NbV5Rh2 (P-4m2)
functional: ML-DFT (r2SCAN)
plasma frequency: 3.7 eV

Y5Rh2Pt2 (Pmmm)
functional: ML-DFT (r2SCAN)
plasma frequency: 3.1 eV

orthorhombic Y24Ru7Rh (Fdd2, No. 43)
functional: ML-DFT (r2SCAN)
plasma frequency: 1.3 eV

triclinic NdTmLuThMn2Si4 (P1, No. 1)
functional: ML-DFT (r2SCAN)
plasma frequency: 1.4 eV